compound  symmetry  case  theory  remark  result
trigonal Al4FePt7Rh3Au  P-31m, no. 162  -  ML-DFT (PBEsol)  -  bulk resistivity at room temperature 22.4 uOhm cm
amorphous As77Y23 oxide  -  -  ML-hybrid DFT (HSE06)  a learned potential made the glass  predicted electronic gap counting tail states 4.59 eV
cubic YMg  Pm-3m, no. 221  -  ML-DFT (r2SCAN)  -  plasma energy ħω_p 3.90 eV
CrB-type NiB (010) on wurtz-stannite Cu2CdSiS4 (010)  -  -  ML-r2SCAN+rVV10  this method failed a lab check  work of separation 0.88 J/m^2
Sr3Pd2Zr  P-4m2  -  ML-DFT (r2SCAN)  -  E_f -0.36 eV atom⁻¹
TiAl (101)/β-gallia-type Ga2O3 (010)  -  -  ML-r2SCAN+rVV10 with HSE06 band edges  -  electron Schottky barrier 0.39 eV
MnTl6CuSb4Se12  C2/m  -  ML-r2SCAN+rVV10  -  E_f -0.41 eV atom⁻¹
MoIr gate electrode on ZrO2  -  -  ML-DFT (r2SCAN)  a learned potential made the glass; this method failed a lab check  EWF 4.33 eV
cubic SrO (100) on tetragonal Tb2O2Te (103)  -  -  ML-r2SCAN+rVV10  this method failed a lab check  work of separation 0.90 J/m^2
Ba0.5Sr0.5HfO3/Ba0.5Sr0.5TiO3 on LaScO3(001)  -  -  an ML model of a dielectric-dependent hybrid+SOC  this method failed a lab check  ΔEv (Ba0.5Sr0.5HfO3 relative to Ba0.5Sr0.5TiO3) -0.85 eV
RbSc2Hf5N8  R-3m  -  ML-DFT (r2SCAN)  -  bulk resistivity at room temperature 29.6 uOhm cm
rhombohedral Al2OF (11-23)  R-3m, no. 166  -  an ML model of the study of adsorption in HSE06 (starting from r2SCAN's structures)  -  ΔE_H* (HSE06) -0.43 eV
Ca5Ga2As6  Pbam  Sn on As's site, in the growth that favours it most  ML-r2SCAN with HSE06 band edges  further charges may be stable  energy of defect formation with the Fermi level at the gap centre 0.96 eV
RbSbF6  R-3  -  ML-hybrid DFT (HSE06)  -  ε∞ 1.96
Ge36H38N4O2  C2  -  ML-r2SCAN+rVV10  -  hole effective mass mp* 1.95 mₑ
tetragonal CuZn2YSe4 (102)  I-42m, no. 121  -  an ML model of the study of adsorption in HSE06 (starting from r2SCAN's structures)  -  ΔE_O* (HSE06) 1.47 eV
amorphous PAlZrCaON (17.3 at.% P, 13.4 at.% Al, 5.4 at.% Zr, 2.3 at.% Ca, 32 at.% O and 29.6 at.% N)  -  -  ML-DFT (r2SCAN)  a learned potential made the glass  static dielectric constant ε0 10.5
amorphous As80Ga11Zn9 oxide  -  -  ML-r2SCAN+rVV10  a learned potential made the glass  energy of formation from the elements -1.56 eV atom⁻¹
β-(AlxGa1−x)2O3 (x = 0.75)/β-AlGaO3 interface, (010) orientation, at the in-plane lattice constant of β-Al0.25In0.25Ga1.5O3  -  -  an ML model of a dielectric-dependent hybrid+SOC  this method failed a lab check  ΔEv (β-Al1.5Ga0.5O3 relative to β-AlGaO3) -0.13 eV
hexagonal Co3GeC2  P63/mmc, no. 194  -  ML-DFT (r2SCAN)  -  plasma energy ħω_p 3.57 eV
monoclinic NaAu3Hf2O6  C2/m, no. 12  -  ML-TASK  -  predicted band gap 2.60 eV
Pt3Sn (111)/La-terminated La2SiO5 (010)  -  -  ML-r2SCAN+rVV10 with HSE06 band edges  -  electron Schottky barrier 3.12 eV
Fe3Si on top of Si (111), with Be segregated at the interface  -  -  ML-r2SCAN with HSE06 band edges  this method failed a lab check  electron Schottky barrier 0.49 eV
triclinic GdTlGeTeSe5  P-1, no. 2  temperature: 300  ML-r2SCAN+rVV10  -  κL (avg., isotopically pure, 300 K, r2SCAN-BTE) 0.41 W/(m·K)
AsW2IO12  P21  -  ML-hybrid DFT (HSE06)  -  predicted band gap 3.25 eV
amorphous Bi34Se32Te28S6  -  -  ML-r2SCAN with HSE06's shift  a learned potential made the glass; this method failed a lab check  predicted Eg (Tauc) 1.08 eV
monoclinic YSc2In3Se6  C2/m, no. 12  aluminum replacing scandium  ML-r2SCAN+rVV10 with HSE06 band edges  further charges may be stable  (0/−) thermodynamic transition level above the valence band edge 0.51 eV
orthorhombic Sr2MgAs2  Ibam, no. 72  -  ML-r2SCAN+rVV10  -  κL (avg., isotopically pure, 300 K, r2SCAN-BTE) 2.30 W/(m·K)
monoclinic Nb3Mn2Te4  Cm, no. 8  -  ML-DFT (r2SCAN)  -  predicted band gap 0.00 eV
cubic SrPd2 (100) on orthorhombic Sb2Se3 (101), fit 2  -  -  ML-r2SCAN+rVV10  this method failed a lab check  work of separation 1.86 J/m^2
Hf3Ge2 on top of GaN (0001)  -  -  ML-r2SCAN with HSE06 band edges  this method failed a lab check  electron Schottky barrier 0.43 eV
β-Al1.5In0.25Ga0.25O3/β-AlGaO3 interface, (010) orientation, at the in-plane lattice constant of β-AlGaO3  -  -  an ML model of a dielectric-dependent hybrid+SOC  this method failed a lab check  ΔEc (β-AlGaO3 relative to β-Al1.5In0.25Ga0.25O3) 0.19 eV